Surrogate-model predictions for real and hypothetical materials

formula	space group	system	functional	remark	result
Cu₂CSe₃	Cmc2₁, #36	-	ML-r2SCAN+rVV10	-	estimated energy gap 0.00 eV
Cd(0001) deposited on β-YF3-type YF₃(010)	-	-	ML-r2SCAN+rVV10	this method failed a lab check	W_sep 0.30 J m⁻²
ZnGa4As4S	R3m	Si on As's site, in the growth that favours it most	ML-r2SCAN with HSE06 band edges	further charges may be stable	defect formation energy E^f for a mid-gap Fermi level 0.09 eV
Ba(AsF₆)F	P1̄, #2	substitutional lanthanum impurity at the barium site, growth conditions most conducive to defect formation	ML-r2SCAN with HSE06 band edges	further charges may be stable	defect formation energy E^f for a mid-gap Fermi level 0.33 eV
SrAs₃O₆	C2/m, #12	-	ML-DFT-HSE06	-	estimated energy gap 3.98 eV
Na₆PdSn₂	R3̄m, #166	(101̄1) facet	ML-DFT (LDA)	-	electron work function 2.75 eV
Ra₂PbTiO₆	Fm3̄m, #225	(111) facet	ML-DFT-r2SCAN	-	IP 4.43 eV
a-Ag₄₂Hf₇Ge₃₈Te₁₃	-	-	ML-r2SCAN+rVV10	a learned potential made the glass	density (d) 8.03 g cm⁻³
Bi₂Al₄O₉(100) [Pbam] with a Nb₄AlC₃(0001) [P6₃/mmc] overlayer	-	-	ML-r2SCAN+rVV10 with HSE06 band edges	this method failed a lab check	electron Schottky barrier 1.89 eV
CaNi₃(Sb₂O₇)₂	P2₁/c, #14	for T = 300 K	ML-r2SCAN+U	-	κ_lat without phonon-isotope scattering 6.6 W/mK
MgAg₂Au₄O	R3̄m, #166	migration of the silver vacancy, path: the easiest	ML-r2SCAN on a learned potential's paths	-	diffusion barrier 0.42 eV
Ba₂Ge₃Si	Imm2, #44	(141) facet	an ML model of the study of adsorption in HSE06+D4 (starting from r2SCAN's structures)	-	E_ads of HCOO (HSE06+D4) -2.61 eV
Y5RuAg4	P4/mmm	(100) surface	an ML model of the study of adsorption in HSE06 (starting from r2SCAN's structures)	-	adsorption energy E_ads of S at the HSE06 level -3.58 eV
magnesium gallate (MgGa₂O₄)	P4₁22, #91	substitutional nitrogen impurity at the oxygen site	ML-DFT-HSE06	further charges may be stable	trap level Et − Ev (+1/0) 1.27 eV
In₀.₅Ga₀.₅As₀.₉₃₇₅P₀.₀₆₂₅–Al₀.₉₃₇₅In₀.₀₆₂₅As heterointerface, pseudomorphic on GaSb(001)	-	-	ML-HSE06+SOC	this method failed a lab check	electron barrier from the first layer into the second layer 0.72 eV
In0.5Al0.125Ga0.375As/In0.25Ga0.75As0.625P0.375 on GaAs(001)	-	-	ML-HSE06+SOC	this method failed a lab check	electron barrier from the first layer into the second layer 0.23 eV